Estimated by a model fitted to DFT

Pm-3m CoAl(100) on P-31m Ta2N(0001)
functional: estimated r²SCAN+rVV10
work of separation: 6.31 J/m²